Estimates, from a fitted model

For each compound: ML-estimated shear modulus [GPa]; ML-estimated volume per atom [Å³]; ML-estimated bulk modulus K [gigapascals]; ML-estimated thermal conductivity [W/(m K)]; ML-estimated hardness [GPa]
Ba0.42Ni4Sb10.24Sn1.76 = 43.2, 23.1, 79, 12, 4.70
Ta2O = 122, 13.70, 270, 17, 10.5
Tl2Ga3Sb5 = 24.8, 30.9, 54, 3.1, 2.54
Pr3Sn0.7Ge0.3N0.9O0.05 = 41.9, 24.8, 77, 9, 4.20
SrGa0.77Al0.23Ge = 35.3, 24.9, 51, 11, 3.49
Mg2SiGeP4 = 33.5, 21.3, 76, 14, 7.9
CoKCl3 = 10.0, 24.3, 22, 1.2, 0.91
Mn2B2Pd = 91, 10.15, 170, 16, 10.6
cubic MgVSb2Pd2 (No. 216) = 35.4, 19.43, 100, 3.0, 3.80
Fd-3m V2Ge1.01Al19.19 = 48.5, 16.31, 100, 14, 4.62
SrNd2Fe2O7 = 74, 12.74, 160, 3.7, 7.5
PbLi2Tl3Br7 = 7.5, 30.7, 18, 0.26, 0.357
P21/c Lu2Ti3P4 = 77, 16.99, 120, 7.8, 9.0
VGe2 = 107, 14.89, 130, 10, 7.1
Ti2P3 = 82, 15.41, 130, 9, 9.1
SrY2Al2O7 = 109, 11.27, 180, 4.0, 12.7
Rh3B4 = 113, 9.67, 260, 29, 15.1
Na0.95Sr0.032Al0.968Mg0.05Si2O6 = 84, 10.10, 140, 5.6, 12.9
V2SBr14 = 4.89, 31.3, 10, 0.70, 0.74
Cs0.02Ag0.98Cl = 7.7, 21.9, 42, 0.77, 0.101
MnSb2 = 32.8, 22.7, 49, 9, 2.57
Ni3.04Co0.0704Al0.8096Ta0.08 = 86, 11.39, 190, 22, 3.78
AsNbGa2O8 = 41.2, 13.00, 80, 2.6, 7.7
WO = 117, 11.25, 270, 25, 13.1
Sr14Ca3Ag6 = 8.5, 40.4, 19, 11, 0.94
Sr6Tb6Al6WO27 = 85, 12.41, 160, 2.6, 9.4
Y7GaO12 = 67, 14.24, 150, 5.0, 8.8
cubic Au0.42Co0.58 (No. 225) = 53, 13.78, 170, 40, 2.24
Pt2PrC2 = 57, 14.81, 170, 12, 5.9
EuAl3P4O12 = 36.5, 14.28, 68, 4.0, 8.2
MgCa2As2 = 30.4, 25.3, 47, 2.2, 4.54
P63mc GeC = 162, 11.87, 200, 440, 23.0